Estimates, from a fitted model

# ML-estimated refractive index n; ML-estimated static relative permittivity; ML-estimated formation enthalpy [eV/atom]; ML-estimated band gap [eV]
H3LiS2: 1.69 4.79 -0.54 4.90
LuScO3: 2.08 24.1 -3.9 5.90
CsBe2AuO3F2: 1.68 5.9 -2.2 3.08
Na2SbH4BrO4: 1.66 6.7 -1.4 4.17
Ca6Mn5O16: 2.74 35.0 -2.6 1.42
Nd2MoSe3S12: 2.58 11.3 -0.8 1.66
R3c Rb3SbS3: 1.97 7.9 -1.1 2.81
SrCu0.05Mg0.95C2O6: 1.63 6.9 -2.4 4.22